Calculated results with some random noise added

Crystal & Symmetry & System & Theory & Binding energy (positive if they attract) (N_O(-1) + Nb_Hf(0) → N_O–Nb_Hf(-1)) [eV] \\
\hline
monoclinic HfO2 & P21/c & Nb substituting for Hf beside N replacing an O atom & approximate HSE06 & 0.18 \\